These calculated values have been blurred a little, so none is exact.

The approximate r2SCAN with HSE06 band edges value of the p-type SBH for TaV2 on GaP(001) (remark: this method failed its lab check) is about 1.15 eV.
The approximate r2SCAN with hybrid band edges result for the hole tunneling barrier of the a-Zr0.7Al0.3O1.85/4H-SiC interface (remark: a learned potential made the glass) is about 1.5 eV.
Method: approximate r2SCAN with HSE06 band edges; property: p-type SBH; structure: the ErSi/ZnO (000-1) contact (remark: this method failed its lab check; 4f levels left out); value: about 3.2 eV.
In approximate r2SCAN+rVV10 with HSE06 band edges, the p-type SBH associated with monolayer BiOI supported on HfSiS (remark: this method failed a lab check: a barrier's change between two contacts, against spectra) is 2.14 eV.
In this work, the hole tunneling barrier for amorphous Ta0.6Ge0.4O2.3 on GaN (remark: a learned potential made the glass) at the approximate r2SCAN with hybrid band edges level is about 1.85 eV.
The approximate r2SCAN with HSE06 band edges data give the p-type SBH for the Nb/Cd2SeTe (001) contact (remark: this method failed a lab check: a barrier's change between two contacts on one III–V crystal; this method failed a lab check: a barrier's change between two nitrides or other such compounds on Si or Ge) as about 0.7 eV.
For the Be/Si (111) contact, the approximate r2SCAN with HSE06 band edges p-type SBH is about 0.33 eV.
With the approximate r2SCAN+rVV10 with HSE06 band edges functional, the p-type SBH for NaInS2 (10-11) with a Ni2Si (100) overlayer (remark: this method failed a lab check: a barrier's change between two metals on one substrate) works out to 2.3 eV.
